Estimated by a model fitted to DFT

Br replacing O paired with Sn replacing Hf in baddeleyite-type HfO2 was studied in ML-predicted HSE06 (remark: shallow levels aren't counted), where its (+1/−1) level relative to the valence band maximum equals 4.23 eV.